Machine-learning estimates, not calculations

Crystal	Symmetry	Case	Method	Remark	Result
diamond cubic Si	Fd-3m	Pt_Si substitution next to interstitial Si	ML-predicted HSE06	-	binding energy (positive if they attract) (between neutral defects) 2.51 eV
4H-SiC	-	Te-on-C substitution in the first coordination shell of a single Re atom replacing Si	surrogate HSE06	shallow levels aren't counted	position of the +3/+2 level above the VBM 0.69 eV
zinc-blende GaP	-	Cd substituting for Ga adjacent to substitutional N on the P site	ML-estimated HSE06	-	charge-conserving binding energy for Cd_Ga(-1) + N_P(0) → Cd_Ga–N_P(-1) 0.41 eV
monoclinic HfO2	-	calcium atom occupying a hafnium site paired with nickel in place of one hafnium atom	ML-HSE06	shallow levels aren't counted	-3/-4 thermodynamic level (from VBM) 2.28 eV
InP	F-43m	migration of interstitial K, zinc-blende, charge +1	surrogate r2SCAN	-	energy barrier for diffusion (excluding formation) 1.16 eV
Si2N2O	Cmc21	Nb replacing a Si atom next to interstitial H	estimated HSE06	shallow levels aren't counted	transition level below conduction band (0/-1) 2.13 eV
CdTe	F-43m	La migration by the interstitial mechanism, zinc-blende, charge +3	ML-predicted r2SCAN	-	migration energy 1.14 eV
monoclinic ZrO2	-	nearest-neighbor pair of a Mo_Zr substitution and Cl in place of one O atom	surrogate HSE06	-	binding energy with the Fermi level at the conduction band's bottom 0.87 eV
La2O3	P-3m1	Zr_i in the +2 charge state, hexagonal	ML-predicted r2SCAN	-	migration barrier 1.68 eV
alpha-GaN	-	nearest-neighbor pair of W substituting for Ga and Si at a Ga site	ML-estimated HSE06	shallow levels aren't counted	+3/+2 charge-state transition energy above the VBM 1.42 eV
zinc-blende ZnS	-	substitutional Be on the Zn sublattice next to a N atom occupying a S site	surrogate HSE06	-	pair binding energy (Be_Zn(0) + N_S(0) → Be_Zn–N_S(0)) 0.6 eV
rutile TiO2	-	complex of Mg in place of one Ti atom and a Cu atom at an interstitial site	surrogate HSE06	shallow levels aren't counted	location of ε(0/-1) above the valence band edge 1.88 eV
rhombohedral LaAlO3	-	nearest-neighbour pair of Si at a site normally held by Al and the Ta-on-Al substitution	ML-predicted HSE06	shallow levels aren't counted	thermodynamic +3/+2 level above the valence band 4.32 eV
hafnon (HfSiO4)	-	La at a site normally held by Si in the first coordination shell of P on the Si sublattice	ML-estimated HSE06	-	binding energy for E_F pinned at the conduction band's bottom -1.03 eV
GeO2	-	mobile interstitial Be in charge state +2, rutile	estimated r2SCAN	-	migration energy 0.64 eV
InGaZnO4	P2/m	vacancy of Ga next to a vacancy of Ga, an ordered alloy	ML-estimated HSE06	shallow levels aren't counted	ε(-1/-2) above the valence band maximum 1.76 eV